We used a machine-learned model to estimate what the named method would give for every value below; these are not calculations or measurements. Some random noise has been added.

In the case of substitutional Al at the interface that Ge(111) forms with CuSe₂ (relaxed from COD 4105298) (remark: an idealized interface), the interfacial dopant segregation energy from ML-r2SCAN is -0.6 eV.
The binding energy (positive if they attract) (between neutral defects) for the As–P complex (AsC–PC) in 4H-silicon carbide (#186), according to ML-HSE06, is 0.73 eV.
The ML-r2SCAN+rVV10 prediction for the relaxed work of separation (cost per unit area of detaching the film, with the impurity on the more favourable face) of the Au(001)/rock salt-structured TiN(001) boundary decorated with 7.5 atoms/nm² of Cl (remark: this method has passed no lab check, and failed one on pairs that react) is 0.6 J/m2.
The ML-r2SCAN functional places the segregation energy (negative when the best interface site is more stable than a site inside the semiconductor) for Ta at an interstitial site sitting between the Y₅Ge₃ film and the Si(001) surface (remark: an idealized interface) at about -2.0 eV.
The predicted work of separation for the interface between Cr(110) and wurtzite-structured ZnO(101̄0) containing H at an areal density of 9.0 nm^-2 (remark: not checked against measurements), using ML-r2SCAN, is about 1.0 J/m2.
As for a layer of CuPd(110) on a substrate of X1 oxyorthosilicate-structured La₂SiO₅(1̄01) with 12.4 H atoms per square nanometre sandwiched between them (remark: this method failed a lab check: a work of adhesion's change between two substrates), the relaxed separation work (lower of the values for leaving the impurity on the film or on the substrate) with ML-r2SCAN+rVV10 comes out at 0.8 J/m2.
For a complex of vanadium at an interstitial site and zirconium at an interstitial site in cubic diamond (C), the ML-HSE06 binding energy Eb for neutral pair from neutral constituents (isolated defects minus complex) is 4.7 eV.
For Mg on B's site next to interstitial Cu in cubic BAs (F-43m), ML-HSE06 gives the E_b (energy cost of separating the pair) for neutral defects as 2.7 eV.
